{"compound": "PtSc4Zr2", "space_group": "#148", "method": "ML-DFT (r2SCAN)", "remark": "probably metallic, and in good metals electrons carry most of the heat", "minimum lattice thermal conductivity [W/(m K)]": 0.668}
{"compound": "NaS2Sc", "space_group": "#194", "method": "ML-r²SCAN+rVV10", "minimum lattice thermal conductivity [W/(m K)]": 1.01}
{"compound": "AlCr2Zn2", "space_group": "#65", "method": "ML-DFT (r2SCAN)", "remark": "probably metallic, and in good metals electrons carry most of the heat", "minimum lattice thermal conductivity [W/(m K)]": 1.14}
{"compound": "Ca2FeIO3", "space_group": "#129", "method": "ML-r²SCAN+U+rVV10", "minimum lattice thermal conductivity [W/(m K)]": 0.84}
{"compound": "Ga2In6Sn", "space_group": "#164", "method": "ML-DFT (r2SCAN)", "remark": "probably metallic, and in good metals electrons carry most of the heat", "minimum lattice thermal conductivity [W/(m K)]": 0.320}
{"compound": "Zr3Ir2Zn4", "space_group": "C2/m", "method": "ML-DFT (r2SCAN)", "remark": "probably metallic, and in good metals electrons carry most of the heat", "minimum lattice thermal conductivity [W/(m K)]": 0.761}
{"compound": "Ti2Ni12P7", "space_group": "P-6", "method": "ML-DFT (r2SCAN)", "remark": "probably metallic, and in good metals electrons carry most of the heat", "minimum lattice thermal conductivity [W/(m K)]": 1.45}
{"compound": "Bi5O12Sm3", "space_group": "#217", "method": "ML-DFT (r2SCAN)", "minimum lattice thermal conductivity [W/(m K)]": 0.708}
{"compound": "Ta4CuB", "space_group": "P4/mcc", "method": "ML-DFT (r2SCAN)", "remark": "probably metallic, and in good metals electrons carry most of the heat", "minimum lattice thermal conductivity [W/(m K)]": 1.00}
{"compound": "La4PSe", "space_group": "#123", "method": "ML-DFT (r2SCAN)", "remark": "probably metallic, and in good metals electrons carry most of the heat", "minimum lattice thermal conductivity [W/(m K)]": 0.463}
{"compound": "Ta4VZr3", "space_group": "#123", "method": "ML-DFT (r2SCAN)", "remark": "probably metallic, and in good metals electrons carry most of the heat", "minimum lattice thermal conductivity [W/(m K)]": 0.656}
{"compound": "C2Ti3W", "space_group": "#166", "method": "ML-DFT (r2SCAN)", "remark": "probably metallic, and in good metals electrons carry most of the heat", "minimum lattice thermal conductivity [W/(m K)]": 1.30}
{"compound": "CdGeS4Zn", "space_group": "#82", "method": "ML-DFT (r2SCAN)", "minimum lattice thermal conductivity [W/(m K)]": 0.630}
{"compound": "CoK2O12P4", "space_group": "#9", "method": "ML-r²SCAN+U", "minimum lattice thermal conductivity [W/(m K)]": 1.10}
{"compound": "BaGa2In3LaMg3", "space_group": "#156", "method": "ML-DFT (r2SCAN)", "remark": "probably metallic, and in good metals electrons carry most of the heat", "minimum lattice thermal conductivity [W/(m K)]": 0.553}
{"compound": "Au6CaPd6", "space_group": "#71", "method": "ML-DFT (r2SCAN)", "remark": "probably metallic, and in good metals electrons carry most of the heat", "minimum lattice thermal conductivity [W/(m K)]": 0.586}
{"compound": "SbSnSr4", "space_group": "#141", "method": "ML-DFT (r2SCAN)", "remark": "probably metallic, and in good metals electrons carry most of the heat", "minimum lattice thermal conductivity [W/(m K)]": 0.348}
{"compound": "MnSiTm", "space_group": "#62", "method": "ML-DFT (r2SCAN)", "remark": "probably metallic, and in good metals electrons carry most of the heat", "minimum lattice thermal conductivity [W/(m K)]": 0.84}
{"compound": "AlZn", "space_group": "#123", "method": "ML-DFT (r2SCAN)", "remark": "probably metallic, and in good metals electrons carry most of the heat", "minimum lattice thermal conductivity [W/(m K)]": 0.91}
{"compound": "AgRhF6", "space_group": "P-1", "method": "ML-r²SCAN+U", "minimum lattice thermal conductivity [W/(m K)]": 0.621}
{"compound": "Au4Co5Zr", "space_group": "#123", "method": "ML-DFT (r2SCAN)", "remark": "probably metallic, and in good metals electrons carry most of the heat", "minimum lattice thermal conductivity [W/(m K)]": 0.753}
{"compound": "Ba6FGe2N", "space_group": "#14", "method": "ML-r²SCAN+rVV10", "minimum lattice thermal conductivity [W/(m K)]": 0.393}
{"compound": "AgErMg", "space_group": "#160", "method": "ML-DFT (r2SCAN)", "remark": "probably metallic, and in good metals electrons carry most of the heat", "minimum lattice thermal conductivity [W/(m K)]": 0.487}
{"compound": "Cu2O7P2", "space_group": "#15", "method": "ML-DFT (r2SCAN)", "minimum lattice thermal conductivity [W/(m K)]": 1.43}
{"compound": "Y4Ir7Si6", "space_group": "Im-3m", "method": "ML-DFT (r2SCAN)", "remark": "probably metallic, and in good metals electrons carry most of the heat", "minimum lattice thermal conductivity [W/(m K)]": 1.01}
{"compound": "C2Ir2Pr", "space_group": "#127", "method": "ML-DFT (r2SCAN)", "remark": "probably metallic, and in good metals electrons carry most of the heat", "minimum lattice thermal conductivity [W/(m K)]": 0.92}
{"compound": "Ga3CoSn", "space_group": "Cmcm", "method": "ML-DFT (r2SCAN)", "remark": "probably metallic, and in good metals electrons carry most of the heat", "minimum lattice thermal conductivity [W/(m K)]": 0.742}
{"compound": "C2RhSc2", "space_group": "#139", "method": "ML-DFT (r2SCAN)", "remark": "probably metallic, and in good metals electrons carry most of the heat", "minimum lattice thermal conductivity [W/(m K)]": 1.51}
{"compound": "Hf2Zr11Nb11", "space_group": "Cmmm", "method": "ML-DFT (r2SCAN)", "remark": "probably metallic, and in good metals electrons carry most of the heat", "minimum lattice thermal conductivity [W/(m K)]": 0.583}
{"compound": "CaRh5Ti4", "space_group": "#7", "method": "ML-DFT (r2SCAN)", "remark": "probably metallic, and in good metals electrons carry most of the heat", "minimum lattice thermal conductivity [W/(m K)]": 0.88}
{"compound": "Ba4CuRh2Zn", "space_group": "#65", "method": "ML-r²SCAN+rVV10", "remark": "probably metallic, and in good metals electrons carry most of the heat", "minimum lattice thermal conductivity [W/(m K)]": 0.253}
{"compound": "CrI3O9", "space_group": "#173", "method": "ML-DFT (r2SCAN)", "minimum lattice thermal conductivity [W/(m K)]": 0.725}